{"compound": "GaSb/In0.625Al0.125Ga0.25As on GaAs0.5Sb0.5(001)", "method": "ML-HSE06 + spin-orbit coupling", "remark": "this method failed a lab check", "VBO (GaSb relative to In₀.₆₂₅Al₀.₁₂₅Ga₀.₂₅As) [eV]": 0.89}
{"compound": "In₀.₉₃₇₅Ga₀.₀₆₂₅As/GaAs₀.₁₂₅Sb₀.₈₇₅ heterojunction on GaSb(110)", "method": "ML-HSE06 + spin-orbit coupling", "remark": "this method failed a lab check", "VBO (In₀.₉₃₇₅Ga₀.₀₆₂₅As relative to GaAs₀.₁₂₅Sb₀.₈₇₅) [eV]": -0.55}
{"compound": "In₀.₃₇₅Al₀.₆₂₅Sb/In₀.₁₂₅Al₀.₈₇₅As₀.₉₃₇₅Sb₀.₀₆₂₅ heterojunction on GaAs(001)", "method": "ML-HSE06 + spin-orbit coupling", "remark": "this method failed a lab check", "VBO (In₀.₃₇₅Al₀.₆₂₅Sb relative to In₀.₁₂₅Al₀.₈₇₅As₀.₉₃₇₅Sb₀.₀₆₂₅) [eV]": 1.31}
{"compound": "GaAs₀.₅Sb₀.₅/Al₀.₃₇₅Ga₀.₆₂₅As₀.₆₂₅P₀.₃₇₅ heterojunction on GaAs(110)", "method": "ML-HSE06 + spin-orbit coupling", "remark": "this method failed a lab check", "VBO (GaAs₀.₅Sb₀.₅ relative to Al₀.₃₇₅Ga₀.₆₂₅As₀.₆₂₅P₀.₃₇₅) [eV]": 1.02}
{"compound": "In₀.₇₅Al₀.₂₅P/AlAs₀.₇₅Sb₀.₂₅ heterojunction on GaAs(001)", "method": "ML-HSE06 + spin-orbit coupling", "remark": "this method failed a lab check", "VBO (In₀.₇₅Al₀.₂₅P relative to AlAs₀.₇₅Sb₀.₂₅) [eV]": -0.49}
{"compound": "Si₀.₂₁₈₇₅Ge₀.₇₈₁₂₅/Si₀.₇₁₈₇₅Ge₀.₂₅Sn₀.₀₃₁₂₅ heterojunction on Si₀.₂₅Ge₀.₇₅(001)", "method": "ML-HSE06 + spin-orbit coupling", "remark": "this method failed a lab check", "VBO (Si₀.₂₁₈₇₅Ge₀.₇₈₁₂₅ relative to Si₀.₇₁₈₇₅Ge₀.₂₅Sn₀.₀₃₁₂₅) [eV]": 0.28}
{"compound": "In₀.₁₂₅Ga₀.₈₇₅As/Si₀.₁₂₅Ge₀.₈₇₅ heterojunction on In₀.₁₈₇₅Al₀.₈₁₂₅As(001)", "method": "ML-HSE06 + spin-orbit coupling", "remark": "this method failed a lab check", "VBO (In₀.₁₂₅Ga₀.₈₇₅As relative to Si₀.₁₂₅Ge₀.₈₇₅) [eV]": -0.50}
{"compound": "GaAs/In₀.₁₈₇₅Al₀.₈₁₂₅As₀.₅Sb₀.₅ heterojunction on InP(001)", "method": "ML-HSE06 + spin-orbit coupling", "remark": "this method failed a lab check", "VBO (GaAs relative to In₀.₁₈₇₅Al₀.₈₁₂₅As₀.₅Sb₀.₅) [eV]": 0.08}
{"compound": "Si₀.₅₃₁₂₅Ge₀.₄₆₈₇₅/Si₀.₇₈₁₂₅Ge₀.₂₁₈₇₅ heterojunction on Si₀.₇₅Ge₀.₂₅(001)", "method": "ML-HSE06 + spin-orbit coupling", "remark": "this method failed a lab check", "VBO (Si₀.₅₃₁₂₅Ge₀.₄₆₈₇₅ relative to Si₀.₇₈₁₂₅Ge₀.₂₁₈₇₅) [eV]": 0.25}
{"compound": "MgSe0.1875Te0.8125/Hg0.25Mg0.75Te on CdTe(001)", "method": "ML-HSE06 + spin-orbit coupling", "remark": "this method failed a lab check", "VBO (MgSe₀.₁₈₇₅Te₀.₈₁₂₅ relative to Hg₀.₂₅Mg₀.₇₅Te) [eV]": -0.33}
{"compound": "GaAs₀.₀₆₂₅P₀.₈₁₂₅Sb₀.₁₂₅/In₀.₀₆₂₅Al₀.₃₁₂₅Ga₀.₆₂₅As heterojunction on GaAs(001)", "method": "ML-HSE06 + spin-orbit coupling", "remark": "this method failed a lab check", "VBO (GaAs₀.₀₆₂₅P₀.₈₁₂₅Sb₀.₁₂₅ relative to In₀.₀₆₂₅Al₀.₃₁₂₅Ga₀.₆₂₅As) [eV]": 0.10}
{"compound": "Al₀.₉₃₇₅Ga₀.₀₆₂₅As₀.₁₈₇₅Sb₀.₈₁₂₅/In₀.₈₁₂₅Al₀.₁₈₇₅Sb heterojunction on InP(001)", "method": "ML-HSE06 + spin-orbit coupling", "remark": "this method failed a lab check", "VBO (Al₀.₉₃₇₅Ga₀.₀₆₂₅As₀.₁₈₇₅Sb₀.₈₁₂₅ relative to In₀.₈₁₂₅Al₀.₁₈₇₅Sb) [eV]": -0.71}
{"compound": "In₀.₂₅Al₀.₇₅As/In₀.₃₁₂₅Al₀.₃₇₅Ga₀.₃₁₂₅As heterojunction on In₀.₅Al₀.₅P(001)", "method": "ML-HSE06 + spin-orbit coupling", "remark": "this method failed a lab check", "VBO (In₀.₂₅Al₀.₇₅As relative to In₀.₃₁₂₅Al₀.₃₇₅Ga₀.₃₁₂₅As) [eV]": -0.24}
{"compound": "GaAs/Al₀.₆₈₇₅Ga₀.₃₁₂₅As₀.₄₃₇₅Sb₀.₅₆₂₅ heterojunction on GaAs(001)", "method": "ML-HSE06 + spin-orbit coupling", "remark": "this method failed a lab check", "VBO (GaAs relative to Al₀.₆₈₇₅Ga₀.₃₁₂₅As₀.₄₃₇₅Sb₀.₅₆₂₅) [eV]": -0.44}
{"compound": "In0.1875Ga0.8125As0.75P0.25/Hg0.625Zn0.375S0.1875Se0.625Te0.1875 on GaAs0.4375P0.5625(001)", "method": "ML-HSE06 + spin-orbit coupling", "remark": "this method failed a lab check", "VBO (In₀.₁₈₇₅Ga₀.₈₁₂₅As₀.₇₅P₀.₂₅ relative to Hg₀.₆₂₅Zn₀.₃₇₅S₀.₁₈₇₅Se₀.₆₂₅Te₀.₁₈₇₅) [eV]": -0.04}
{"compound": "Si₀.₆₂₅Ge₀.₃₇₅/Si₀.₀₆₂₅Ge₀.₉₃₇₅ heterojunction on Si₀.₂₅Ge₀.₇₅(001)", "method": "ML-HSE06 + spin-orbit coupling", "remark": "this method failed a lab check", "VBO (Si₀.₆₂₅Ge₀.₃₇₅ relative to Si₀.₀₆₂₅Ge₀.₉₃₇₅) [eV]": -0.41}
{"compound": "Ge/In₀.₄₃₇₅Al₀.₅₆₂₅As₀.₃₇₅P₀.₆₂₅ heterojunction on GaAs(110)", "method": "ML-HSE06 + spin-orbit coupling", "remark": "this method failed a lab check", "VBO (Ge relative to In₀.₄₃₇₅Al₀.₅₆₂₅As₀.₃₇₅P₀.₆₂₅) [eV]": 1.10}
{"compound": "GaAs₀.₉₃₇₅P₀.₀₆₂₅/InP heterojunction on Al₀.₂₅Ga₀.₇₅P(110)", "method": "ML-HSE06 + spin-orbit coupling", "remark": "this method failed a lab check", "VBO (GaAs₀.₉₃₇₅P₀.₀₆₂₅ relative to InP) [eV]": 0.19}
{"compound": "In0.3125Ga0.6875As/Al0.125Ga0.875As0.8125P0.1875 on Si(001)", "method": "ML-HSE06 + spin-orbit coupling", "remark": "this method failed a lab check", "VBO (In₀.₃₁₂₅Ga₀.₆₈₇₅As relative to Al₀.₁₂₅Ga₀.₈₇₅As₀.₈₁₂₅P₀.₁₈₇₅) [eV]": 0.31}
{"compound": "In₀.₈₁₂₅Ga₀.₁₈₇₅As/In₀.₈₇₅Ga₀.₁₂₅Sb heterojunction on InP(001)", "method": "ML-HSE06 + spin-orbit coupling", "remark": "this method failed a lab check", "VBO (In₀.₈₁₂₅Ga₀.₁₈₇₅As relative to In₀.₈₇₅Ga₀.₁₂₅Sb) [eV]": -1.04}
{"compound": "In₀.₉₃₇₅Al₀.₀₆₂₅As₀.₈₇₅Sb₀.₁₂₅/In₀.₆₈₇₅Al₀.₃₁₂₅As₀.₈₇₅Sb₀.₁₂₅ heterojunction on AlAs(001)", "method": "ML-HSE06 + spin-orbit coupling", "remark": "this method failed a lab check", "VBO (In₀.₉₃₇₅Al₀.₀₆₂₅As₀.₈₇₅Sb₀.₁₂₅ relative to In₀.₆₈₇₅Al₀.₃₁₂₅As₀.₈₇₅Sb₀.₁₂₅) [eV]": 0.19}
{"compound": "In₀.₆₈₇₅Al₀.₀₆₂₅Ga₀.₂₅As/GaAs₀.₃₁₂₅Sb₀.₆₈₇₅ heterojunction on InP(001)", "method": "ML-HSE06 + spin-orbit coupling", "remark": "this method failed a lab check", "VBO (In₀.₆₈₇₅Al₀.₀₆₂₅Ga₀.₂₅As relative to GaAs₀.₃₁₂₅Sb₀.₆₈₇₅) [eV]": -0.55}
{"compound": "Si₀.₂₅Ge₀.₇₅/Si₀.₄₆₈₇₅Ge₀.₄₀₆₂₅Sn₀.₁₂₅ heterojunction on Si₀.₈₇₅Sn₀.₁₂₅(110)", "method": "ML-HSE06 + spin-orbit coupling", "remark": "this method failed a lab check", "VBO (Si₀.₂₅Ge₀.₇₅ relative to Si₀.₄₆₈₇₅Ge₀.₄₀₆₂₅Sn₀.₁₂₅) [eV]": -0.05}
{"compound": "InAs₀.₈₇₅Sb₀.₁₂₅/GaAs heterojunction on GaAs(001)", "method": "ML-HSE06 + spin-orbit coupling", "remark": "this method failed a lab check", "VBO (InAs₀.₈₇₅Sb₀.₁₂₅ relative to GaAs) [eV]": 0.56}
{"compound": "In₀.₅₆₂₅Ga₀.₄₃₇₅As/In₀.₃₇₅Al₀.₆₂₅As heterojunction on InP(110)", "method": "ML-HSE06 + spin-orbit coupling", "remark": "this method failed a lab check", "VBO (In₀.₅₆₂₅Ga₀.₄₃₇₅As relative to In₀.₃₇₅Al₀.₆₂₅As) [eV]": 0.30}
{"compound": "Si₀.₉₆₈₇₅Sn₀.₀₃₁₂₅/In₀.₇₅Ga₀.₂₅P heterojunction on GaAs(110)", "method": "ML-HSE06 + spin-orbit coupling", "remark": "this method failed a lab check", "VBO (Si₀.₉₆₈₇₅Sn₀.₀₃₁₂₅ relative to In₀.₇₅Ga₀.₂₅P) [eV]": 0.27}
{"compound": "In₀.₇₅Ga₀.₂₅As₀.₈₁₂₅Sb₀.₁₈₇₅/AlP₀.₁₈₇₅Sb₀.₈₁₂₅ heterojunction on InAs(001)", "method": "ML-HSE06 + spin-orbit coupling", "remark": "this method failed a lab check", "VBO (In₀.₇₅Ga₀.₂₅As₀.₈₁₂₅Sb₀.₁₈₇₅ relative to AlP₀.₁₈₇₅Sb₀.₈₁₂₅) [eV]": 0.09}
{"compound": "ZnSe₀.₃₁₂₅S₀.₆₈₇₅/In₀.₇₅Al₀.₂₅As₀.₀₆₂₅Sb₀.₉₃₇₅ heterojunction on InAs₀.₂₅Sb₀.₇₅(001)", "method": "ML-HSE06 + spin-orbit coupling", "remark": "this method failed a lab check", "VBO (ZnSe₀.₃₁₂₅S₀.₆₈₇₅ relative to In₀.₇₅Al₀.₂₅As₀.₀₆₂₅Sb₀.₉₃₇₅) [eV]": -0.86}
{"compound": "GaAs₀.₆₂₅P₀.₃₇₅/In₀.₅Ga₀.₅As₀.₀₆₂₅P₀.₉₃₇₅ heterojunction on GaAs(001)", "method": "ML-HSE06 + spin-orbit coupling", "remark": "this method failed a lab check", "VBO (GaAs₀.₆₂₅P₀.₃₇₅ relative to In₀.₅Ga₀.₅As₀.₀₆₂₅P₀.₉₃₇₅) [eV]": 0.30}
{"compound": "Si0.5625Ge0.4375/Si0.15625Ge0.84375 on Ge0.90625Sn0.09375(001)", "method": "ML-HSE06 + spin-orbit coupling", "remark": "this method failed a lab check", "VBO (Si₀.₅₆₂₅Ge₀.₄₃₇₅ relative to Si₀.₁₅₆₂₅Ge₀.₈₄₃₇₅) [eV]": -0.20}
{"compound": "Al₀.₅Ga₀.₅P/Al₀.₂₅Ga₀.₇₅As₀.₁₈₇₅Sb₀.₈₁₂₅ heterojunction on Ge(110)", "method": "ML-HSE06 + spin-orbit coupling", "remark": "this method failed a lab check", "VBO (Al₀.₅Ga₀.₅P relative to Al₀.₂₅Ga₀.₇₅As₀.₁₈₇₅Sb₀.₈₁₂₅) [eV]": -1.54}
{"compound": "Si0.625Ge0.375/AlAs0.6875P0.3125 on Zn0.5625Mg0.4375S(001)", "method": "ML-HSE06 + spin-orbit coupling", "remark": "this method failed a lab check", "VBO (Si₀.₆₂₅Ge₀.₃₇₅ relative to AlAs₀.₆₈₇₅P₀.₃₁₂₅) [eV]": 0.79}